These calculated values have been blurred a little, so none is exact

Calculations on the complex formed by substitutional hafnium on the zirconium site and substitutional nitrogen on the oxygen site ($\mathrm{Hf_{Zr}}$–$\mathrm{N_{O}}$) in m-ZrO$_{2}$ with approximate DFT-HSE06 yield an association energy (neutral pair from neutral constituents, energy released on pairing) of 0.36 eV.

With approximate DFT-HSE06, we obtain for the complex formed by substitutional phosphorus on the silicon site and substitutional titanium on the silicon site ($\mathrm{P_{Si}}$–$\mathrm{Ti_{Si}}$) in β-Si$_{3}$N$_{4}$ (P6$_{3}$/m, hexagonal) an association energy (($\mathrm{P_{Si}}$-$\mathrm{Ti_{Si}}$)$^{•}$ from $\mathrm{P_{Si}}^{•}$ + $\mathrm{Ti_{Si}}^{×}$, energy released on pairing) of 0.66 eV.